At the ML-r²SCAN+rVV10 with HSE06 band edges level, Ni(111) on TiO2-ended BaTiO3(001) (cubic perovskite structure) shows a φ_Bn of 0.14 eV.